Predictions of a model fitted to DFT for known or invented materials (not calculations):

[ML-HSE06] K2Ni3S4 (P63/mmc), S vacancy (remark: further charges may be stable): acceptor ionization energy (-/0) = 1.77 eV
[ML-r2SCAN+rVV10] ordered ZnSe₀.₃₇₅S₀.₆₂₅ (I-43m): ΔE_f = -0.90 eV/atom